Surrogate-model predictions for materials that may not exist (not first-principles results):

ML-DFT (r2SCAN) run on Cs3OI in P63/mmc finished: low-frequency dielectric constant = 9.2
ML-r²SCAN+U and HSE06 run on Ba3NiSb2O9 in P63/mmc finished: low-frequency dielectric constant = 17.7
ML-r²SCAN+U and HSE06 run on LiCdFeF6 in P321 finished: low-frequency dielectric constant = 7.9
ML-DFT (r2SCAN) run on Gd2NBr3 in Pbcn finished: low-frequency dielectric constant = 12.1
ML-DFT (r2SCAN) run on Y3SeNTe2 in C2/m finished: low-frequency dielectric constant = 16.4
ML-DFT (r2SCAN) run on C13H9BrN2O2 in P21 finished: low-frequency dielectric constant = 4.16
ML-DFT (r2SCAN) run on monoclinic fergusonite-type holmium niobate finished: low-frequency dielectric constant = 19.7
ML-r²SCAN+U, with HSE06's ε∞ run on Na3Li9Nb4O16 in P-1 finished: low-frequency dielectric constant = 18.8
ML-DFT (r2SCAN) run on LiZn3InS5 in P1 finished: low-frequency dielectric constant = 8.4
ML-HSEsol run on Tm6C3S11 in Immm finished: low-frequency dielectric constant = 12.8
ML-DFT (r2SCAN) run on SrAgB3S6 in Cc finished: low-frequency dielectric constant = 7.4
ML-DFT (r2SCAN) run on RbNbV2O8 in Pnma finished: low-frequency dielectric constant = 14.3